{"formula": "SbTe bilayer", "xc": "ML-r2SCAN+rVV10", "remark": "this method failed a lab check", "work of separation W_sep [J/m²]": 0.341}
{"formula": "GaAsSb (Sb fraction 0.4375)/InAlP (In fraction 0.375) heterojunction on a (001) In0.0625Ga0.9375P substrate", "xc": "ML-HSE06 + SOC", "remark": "this method failed a lab check", "CBO (In0.375Al0.625P − GaAs0.5625Sb0.4375) [eV]": -0.17}
{"formula": "Ga (010) bonded to zinc blende-type BN (110)", "xc": "ML-r2SCAN+rVV10", "remark": "this method failed a lab check", "W_sep [J/m²]": 0.84}
{"formula": "Os (0001) bonded to Na2O (111)", "xc": "ML-r2SCAN+rVV10 with HSE06 band edges", "n-SBH [eV]": 2.62}
{"formula": "Nb (110) bonded to Si-terminated CoSi (111)", "xc": "ML-r2SCAN+rVV10", "remark": "this method failed a lab check", "W_sep [J/m²]": 4.47}
{"formula": "Pm-3n W(111) on Pm-3m PaIr3(110), fit 3", "xc": "ML-r2SCAN+rVV10", "remark": "this method failed a lab check", "W_sep [J/m²]": 6.63}
{"formula": "monolayer Sb2Te3 on Zn(0001)", "xc": "ML-r2SCAN+rVV10 with HSE06 band edges", "remark": "this method failed a lab check", "n-SBH [eV]": -0.18}
{"formula": "trigonal NaAl2GeAs", "sg": "P3m1", "xc": "ML-r2SCAN+rVV10", "hole effective mass mh* [m_e]": 0.49}